Crystal	Space group	Method	Remark	Result
CoBaGa2	P4/mmm	ML-r2SCAN	-	G 28.7 GPa
Pmn21 Cu2MgSiS4(010) on P3121 Te(10-10)	-	ML-r2SCAN+rVV10	this method failed a lab check	ideal work of separation (W$_{sep}$) 0.29 J/m^2
Al1 Cu1 F1	Pbcm, #57	ML-r2SCAN	-	predicted band gap E$_g$ 0.00 eV
hafnium titanium niobium carbide (HfTiNb$_2$C$_4$)	P2/m, #10	ML-r2SCAN	-	Drude plasma frequency 5.66 eV